Rough figures, taken from calculations and perturbed at random.

In the approximate r2SCAN description of iridium-vacancy-assisted migration of iridium-site rhenium in fcc Ir, the highest TS energy among impurity hops is about 4.10 eV.
System: Hf migration by the vacancy mechanism in In2O3 (Ia-3, bixbyite, on In's site, paired with a vacancy of In, charge -2); functional: approximate r2SCAN; highest TS energy among impurity hops: 2.79 eV.
The entry for titanium-vacancy-assisted migration of titanium-site yttrium in anatase TiO2 (q = -5) (remark: The guest and the vacancy have formal charges of one sign, so they may repel, and be kept together only by the definition) records the approximate HSE06 highest TS energy among impurity hops as about 1.6 eV.
When copper-vacancy-assisted migration of copper-site silicon in fcc Cu is treated with approximate r2SCAN, the highest TS energy among impurity hops is 0.1 eV.
We report the approximate r2SCAN highest TS energy among impurity hops for aluminum-vacancy-assisted migration of aluminum-site germanium in wurtzite AlN (q = -2) as 2.3 eV.
The approximate r2SCAN value of the highest TS energy among impurity hops for copper-vacancy-assisted migration of copper-site gallium in fcc Cu is about 0.54 eV.
If you need the highest TS energy among impurity hops for F migration by the vacancy mechanism in SnO (P4/nmm, tetragonal, on O's site, paired with a vacancy of O, charge +1), approximate r2SCAN gives about 1.2 eV.
Modelling tungsten-vacancy-assisted migration of tungsten-site chromium in bcc W (remark: The final single points moved r2SCAN's barrier by +0.25 eV, so it depends on the k-points, or on which electronic state a run finds) with approximate r2SCAN, one finds that the highest TS energy among impurity hops is about 1.35 eV.
For the highest TS energy among impurity hops of titanium-vacancy-assisted migration of titanium-site hafnium in anatase TiO2 (q = -4) (remark: The r2SCAN search in 216 sites also met a path whose top is at only about 2.3 eV), approximate HSE06 yields about 2.94 eV.
When sulfur-vacancy-assisted migration of sulfur-site nitrogen in bulk 2H-WS2 (q = +1) is treated with approximate r2SCAN, the highest TS energy among impurity hops is about 3.61 eV.
Next is oxygen-vacancy-assisted migration of oxygen-site chlorine in anatase TiO2 (q = +3) (remark: The r2SCAN search in 96 sites also met a path whose top is at only about 1.5 eV), where approximate HSE06 puts the highest TS energy among impurity hops at 2.29 eV.
Based on approximate HSE06, the highest TS energy among impurity hops for Sc migration by the vacancy mechanism in CaF2 (Fm-3m, fluorite-type, on Ca's site, paired with a vacancy of Ca, charge -1) is estimated at 2.75 eV.
Note that the approximate r2SCAN highest TS energy among impurity hops for O migration by the vacancy mechanism in TaC (Fm-3m, rock-salt, on C's site, paired with a vacancy of C) is about 1.95 eV.
The approximate r2SCAN functional places the highest TS energy among impurity hops for oxygen-vacancy-assisted migration of oxygen-site carbon in rutile GeO2 (q = 0, unpaired electrons: 2) (remark: In HSE06 the form with 0 unpaired electrons is 0.08 eV lower, and its own barrier is 2.84 eV) at 2.68 eV.
Here the highest TS energy among impurity hops for indium-vacancy-assisted migration of indium-site germanium in zinc blende InP (q = -2) is given by approximate HSE06 as about 2.5 eV.
If you need the highest TS energy among impurity hops for Sc migration by the vacancy mechanism in Ga2O3 (C2/m, β-phase, on Ga's site, paired with a vacancy of Ga, charge -3) (remark: r2SCAN's barrier changed by -0.47 eV from the smaller supercell to the larger, so it may not be converged in the cell's size), approximate HSE06 gives about 1.7 eV.
The highest TS energy among impurity hops obtained with approximate r2SCAN for iridium-vacancy-assisted migration of iridium-site aluminum in fcc Ir is about 0.81 eV.
In approximate r2SCAN, the highest TS energy among impurity hops associated with iridium-vacancy-assisted migration of iridium-site gold in fcc Ir is about 0.89 eV.
